1. Ni2AlSe3 [Pnma, orthorhombic]: ML-r2SCAN meta-GGA net magnetization 0.009 T
2. Mn2Au3Si [Pmm2, orthorhombic]: ML-r2SCAN meta-GGA FM stabilisation energy against the most favourable competing order -35 meV per magnetic atom
3. CaTi2Ni5P2O15 [Cm, monoclinic]: ML-r²SCAN+U C11 225 GPa
4. La3NiGaTe7 [P63]: ML-r2SCAN meta-GGA C33 51 GPa